Surrogate-model predictions

| Crystal | Symmetry | Case | Theory | Result |
|---|---|---|---|---|
| h-BN | P63/mmc | S on N's site next to Y on B's site | estimated HSE06 | E_bind ((S_N–Y_B)^{+} from S_N^{+} + Y_B^{0}, positive = bound) 0.59 eV |
| aluminum arsenide (AlAs) | - | boron-for-aluminum substitution next to a nitrogen-for-arsenic substitution | ML-predicted HSE06 | E_bind (Fermi energy at the conduction band edge, positive = bound) 0.03 eV |
| hafnium silicate (HfSiO4) | I4_1/amd | beryllium-for-silicon substitution next to a silicon monovacancy | ML-estimated HSE06 | E_bind ((Be_Si–V_Si)^{0} from Be_Si^{0} + V_Si^{0}, positive = bound) 1.4 eV |
| aluminum nitride (AlN) | - | tin-for-aluminum substitution next to a zirconium-for-aluminum substitution | surrogate HSE06 | E_bind ((Sn_Al–Zr_Al)^{2-} from Sn_Al^{-} + Zr_Al^{-}, positive = bound) 1.03 eV |
| germanium (Ge) | - | substitutional chlorine dopant next to a substitutional fluorine dopant | ML-HSE06 | E_bind (Fermi energy at the valence band edge, positive = bound) 1.85 eV |
| theta-aluminum oxide | - | aluminum monovacancy next to interstitial manganese | surrogate HSE06 | E_bind (neutral pair from neutral constituents, positive = bound) 9.04 eV |
| HfO2 | Pca21 | In on Hf's site next to Y on Hf's site | ML-HSE06 | E_bind ((In_Hf–Y_Hf)^{+} from In_Hf^{+} + Y_Hf^{0}, positive = bound) 0.76 eV |
| tungstenite (tungsten disulfide) | P6_3/mmc | indium-for-tungsten substitution next to a titanium-for-tungsten substitution | estimated HSE06 | E_bind ((In_W–Ti_W)^{-} from In_W^{-} + Ti_W^{0}, positive = bound) 0.1 eV |
| 4H-silicon carbide | - | boron-for-silicon substitution next to interstitial fluorine | surrogate HSE06 | E_bind (Fermi energy at the conduction band edge, positive = bound) -0.52 eV |
| magnesium oxide (MgO) | - | selenium-for-oxygen substitution next to interstitial hydrogen | ML-predicted HSE06 | E_bind ((Se_O–H_i)^{-} from Se_O^{0} + H_i^{-}, positive = bound) 0.3 eV |
| alpha-quartz germania | - | sodium-for-germanium substitution next to interstitial fluorine | ML-HSE06 | E_bind (neutral pair from neutral constituents, positive = bound) 2.04 eV |
| zinc-blende Si0.5Ge0.5 | - | beryllium-for-silicon substitution next to interstitial sodium, ordered alloy phase | ML-estimated HSE06 | E_bind (Fermi energy at mid-gap, positive = bound) 0.81 eV |
| 2H-WSe2 | P63/mmc | C on W's site next to Re on W's site | ML-estimated HSE06 | E_bind (neutral pair from neutral constituents, positive = bound) 0.96 eV |
| β-gallium(III) oxide | C2/m | tungsten-for-gallium substitution next to interstitial copper | ML-estimated HSE06 | E_bind ((W_Ga–Cu_i)^{+} from W_Ga^{0} + Cu_i^{+}, positive = bound) 0.32 eV |
| cubic boron arsenide | - | silicon-for-boron substitution next to interstitial cobalt | surrogate HSE06 | E_bind ((Si_B–Co_i)^{+} from Si_B^{+} + Co_i^{0}, positive = bound) 0 eV |
| ordered Hf0.5Zr0.5O2 | Pc | silver-for-hafnium substitution next to the oxygen self-interstitial, ordered alloy phase | ML-estimated HSE06 | E_bind ((Ag_Hf–O_i)^{5-} from Ag_Hf^{3-} + O_i^{2-}, positive = bound) -0.14 eV |
| wurtzite ZnO | P63mc | Ag on Zn's site next to a vacancy of Zn | surrogate HSE06 | E_bind (neutral pair from neutral constituents, positive = bound) 0.8 eV |
| silicon (Si) | - | single vacancy next to interstitial manganese | ML-HSE06 | E_bind (neutral pair from neutral constituents, positive = bound) 3.11 eV |
| IGZO (InGaZnO4) | P2/m | yttrium-for-indium substitution next to interstitial iron, ordered alloy phase | surrogate HSE06 | E_bind ((Y_In–Fe_i)^{0} from Y_In^{0} + Fe_i^{0}, positive = bound) 0.14 eV |
| rutile tin dioxide | P4_2/mnm | carbon-for-oxygen substitution next to a gallium-for-tin substitution | surrogate HSE06 | E_bind ((C_O–Ga_Sn)^{+} from C_O^{2+} + Ga_Sn^{-}, positive = bound) 1.75 eV |
| wurtzite BeO | P63mc | Ta on Be's site next to a vacancy of O | estimated HSE06 | E_bind ((Ta_Be–V_O)^{0} from Ta_Be^{0} + V_O^{0}, positive = bound) 3.47 eV |
| zirconium silicate (ZrSiO4) | I4_1/amd | oxygen monovacancy next to interstitial manganese | estimated HSE06 | E_bind ((V_O–Mn_i)^{+} from V_O^{0} + Mn_i^{+}, positive = bound) 1.41 eV |
| hexagonal lanthana | - | arsenic-for-oxygen substitution next to a hafnium-for-lanthanum substitution | ML-predicted HSE06 | E_bind (neutral pair from neutral constituents, positive = bound) 3.13 eV |
| tetragonal SrTiO3 | I4/mcm | Sn on Sr's site next to interstitial Cu | ML-estimated HSE06 | E_bind (Fermi energy at mid-gap, positive = bound) 0.31 eV |